Values estimated by a neural network

At the ML-DFT (r2SCAN) level, the (100) surface of CdGa2SnN4 [I-4] shows a tensile surface stress τ averaged over in-plane directions of 0.07 N/m.

At the ML-r²SCAN+rVV10 with HSE06 band edges level, Cl on O's site in Bi(HSeO3)(SeO3) [Cc] (in the growth that favours it most) (remark: further charges may be stable) shows an energy of formation for net charge 0 with the electron chemical potential at the VBM of 1.78 eV.